ScOs2Si (space group No. 62) by ML-r²SCAN → free-carrier plasma frequency 2.37 eV
AgNbS2 (space group No. 194) by ML-r²SCAN → shear modulus G 35.4 GPa
α-In2Se3 monolayer (tetrahedral In down)/Rh (111) by ML-r2SCAN+rVV10 → W_ad (unrelaxed) 1.24 J/m2
Rb3NaZn2F8 (space group No. 164) by ML-r²SCAN → high-frequency dielectric constant 2.04
Ti2VC3 (space group P-3m1), neutral Ti vacancy, Ti-rich by ML-r²SCAN → formation energy 6.27 eV
NaSb0.5Ta0.5O3/LaScO3, strained to KTaO3 (001) by an ML model of a dielectric-dependent hybrid + SOC (remark: this method failed a lab check) → VBO (NaTa0.5Sb0.5O3 relative to LaScO3) -0.49 eV
Ba3Ga2Sr4 (space group No. 164) by ML-HSE → estimated energy band gap 0.00 eV
amorphous Sn57Hf21Al15Zn7 oxide by ML-r2SCAN with HSE06's shift (remark: a learned potential made the glass; this method failed a lab check) → estimated Tauc optical gap 3.12 eV
Ca4GeS5 (space group No. 79) by ML-r²SCAN → static k value 32.9
K4MgP14 (space group No. 15), O(P) by ML-HSE (remark: further charges may be stable) → (0/-1) level relative to the valence band maximum 1.55 eV
Pd (space group Fm-3m), dilute Ba solute by ML-r²SCAN → solution energy relative to the elemental solute 0.56 eV
(112) Cu3FeS4 surface (space group No. 121) by ML-RPBE → E_ad of O using RPBE 1.55 eV
(101) Cu2BeCS4 surface (space group No. 121), from the bulk band edges by ML-HSE → valence band maximum below the vacuum level 5.94 eV
Ba3Ac3ZrTi2Al3O18 (space group F-43m) by ML-r2SCANh → static k value 37.8
amorphous Ho0.6Ta0.4O1.9 on GaN by ML-r2SCAN with hybrid band edges (remark: a learned potential made the glass; this method failed a lab check; 4f levels left out) → conduction band offset (CBO, Ho0.6Ta0.4O1.9 relative to GaN) 1.63 eV
(01-18) Pb2SbAt surface (space group No. 166) by ML-r2SCAN+rVV10 → surface energy γ 0.35 J/m2
InAs/Hg0.375Zn0.0625Mg0.5625Se, strained to ZnTe (001) by ML-HSE06 + SOC (remark: this method failed a lab check) → CBO (Hg0.375Zn0.0625Mg0.5625Se relative to InAs) 0.43 eV
Hf3MnIr2 (space group Cmmm) by ML-r²SCAN → free-carrier plasma frequency 4.13 eV
amorphous In0.45Sn0.39Ga0.16O1.7 by ML-r2SCAN+rVV10 (remark: a learned potential made the glass) → mass per unit volume 6.56 g/cm^3
Ag3Sn (100)/Pd3P2S8 (0001) interface by ML-r2SCAN+rVV10 with HSE06 band edges (remark: this method failed a lab check) → electron Schottky barrier 0.36 eV
Rb3BAsP (space group No. 9), V(As), growth conditions most conducive to defect formation by ML-r2SCAN+rVV10 with HSE06 band edges (remark: further charges may be stable) → defect formation enthalpy with the Fermi energy at midgap 1.68 eV
RbCuCdS2 (space group No. 9) by ML-r²SCAN (remark: without LO-TO splitting) → highest optical phonon frequency at Γ 361 1/cm
MgScCrS4 (space group No. 74), Cr interstitial migration, ion charge: 1, path: the easiest by ML-r2SCAN on a learned potential's paths → migration barrier 0.95 eV
Ni3Ba4TiO12 (space group No. 147) by ML-r2SCAN+U → formation energy per atom -2.26 eV atom⁻¹